Compound, Symmetry, Case, Method, Remark, Result
LaAl(BO3)2, P63/m, -, ML-r2SCAN, -, bulk modulus 152 GPa
BaGa2SnSi, Imm2, -, ML-r2SCAN, -, bulk modulus 51.2 GPa
Li2BiIO6, R-3, -, ML-HSE06, -, predicted band gap 3.32 eV
Ca4Sb2N, I4/mmm, -, ML-r2SCAN, -, resistivity at 300 K 63 μΩ cm
Fe3GeB3, Pnma, -, ML-r2SCAN, -, formation energy -0.07 eV per atom
Pm-3m HoTl(111) on P-4m2 LaAlP2(112) [zincblende (110)], -, -, ML-r2SCAN+rVV10 with HSE06 band edges, this method failed a lab check; 4f levels left out, electron barrier 0.01 eV
PbS(110) (Fm-3m)/HfS3(001) (P21/m) stack, -, -, ML-r2SCAN+rVV10 with HSE06 band edges, -, valence offset (film less substrate) 1.85 eV
amorphous As32Si6Sb7Se55, -, -, ML-r2SCAN+D3, a learned potential made the glass, formation energy -0.10 eV/atom
Zr4GaSi, I422, (332) surface, ML-r2SCAN+rVV10, -, work function 3.95 eV
Pmmn Cu3Sn(001) on Fm-3m LaP(100), -, -, ML-r2SCAN+rVV10, this method failed a lab check, work of separation 1.20 J/m²
Y2CdTi2S7, C2/m, -, ML-PBEsol, -, bulk modulus 74 GPa
amorphous 62.8MgO·21.2Al2O3·7.1Ta2O5·9SiO2, -, -, ML-r2SCAN, a learned potential made the glass, formation energy -2.98 eV/atom